* LuZn3Si3F21 (P4212): ML-PBE0 ion-clamped dielectric constant 1.96
* KY(NH2)4 (P4/n): ML-HSE06 ion-clamped dielectric constant 2.71
* K2V4O10(TeO3) (P1): ML-HSE06, on the structure from r²SCAN optical dielectric constant ε∞ calculated with HSE06 3.51
* Co2V2O7 (P-1): ML-HSE06 ion-clamped dielectric constant 4.72
* Ba3Po2Se (Immm): ML-r²SCAN and r²SCAN+rVV10 ion-clamped dielectric constant 5.64
* KRbI2O6 (P-4m2): ML-r²SCAN ion-clamped dielectric constant 3.04
* ZrGe3O8 (Pc): ML-HSE06 ion-clamped dielectric constant 3.96
* SrHfS3 (Pnma): ML-r²SCAN ion-clamped dielectric constant (r²SCAN) 7.21
* Li2NiMn(PO4)2 (P21/m): ML-r²SCAN+U and HSE06 ion-clamped dielectric constant 2.89
* Ho2NCl3 (Ibam): ML-HSE06 ion-clamped dielectric constant 3.79
* Sn4TiS6 (Cc): ML-r²SCAN ion-clamped dielectric constant (r²SCAN) 10.1
* KHgF4 (P21/c): ML-HSE06 ion-clamped dielectric constant 2.64